Estimates, from a fitted model

Columns: ML-estimated thermal conductivity [W/(cm K)]; ML-estimated formation enthalpy [eV/atom]; ML-estimated Young's modulus [GPa]; ML-estimated mean atomic volume [Å³ per atom]
Na0.95K0.05Cl = 0.0440 -2.14 34.4 22.9
H6 N1 O4 Sb1 = 0.0094 -0.90 27.8 9.84
GdN1.01O0.0141Sr0.0009 = 0.078 -1.79 250 15.40
Al2 Mg3 S12 Si3 = 0.0166 -1.26 83 19.35
monoclinic Er2 Ge6 Ho2 Lu2 O21 (C2/m, monoclinic) = 0.0360 -2.90 157 13.30
Ag4 S8 Si2 Ti1 = 0.00349 -0.68 45.9 20.5
Br12 Li26 S15 Zr4 = 0.0116 -1.70 49.5 19.43
Pd3 Se8 Tl4 = 0.0107 -0.32 35.9 24.6
Ag1 Rb3 Te2 = 0.0084 -0.96 16.8 44.3
La2SbSe3 = 0.058 -1.80 86 27.3
Bi2 In4 O9 = 0.0292 -1.66 136 13.84
K1 O8 Sc1 W2 = 0.0286 -2.63 64 15.44
Bi0.995Nd0.005VO4 = 0.0201 -1.96 95 13.64
Ag1 Cl3 Rb2 = 0.0058 -1.72 21.4 30.9
Ag1 Sc1 Te2 = 0.0100 -0.92 54 26.8
B3 Na4 O9 Rb5 = 0.0112 -2.20 47.7 15.20